Surrogate-model predictions

gallium(III) phosphide, defect pair of lithium substituting for gallium and an oxygen interstitial (Li_Ga–O_i) | ML-estimated HSE06 | binding energy of the complex for Li_Ga′ + O_i^× ⇌ (Li_Ga-O_i)′ (positive = bound): 0.67 eV
alpha-Al2O3 (space group R-3c), As on Al's site next to Si on Al's site | ML-HSE06 | binding energy of the complex for As_Al^× + Si_Al^• ⇌ (As_Al-Si_Al)^• (positive = bound): 0.18 eV